ML-r2SCAN+rVV10 gives glassy Ta-Bi-Zr-Ga-O (cation ratio Ta:Bi:Zr:Ga = 57:23:12:8) (remark: a learned potential made the glass) a mass density (ρ) of 7.6 g cm⁻³.
ML-r2SCAN+rVV10 gives monolayer PtS2 on HfN(100) an unrelaxed interfacial cleavage energy of 2.6 J/m^2.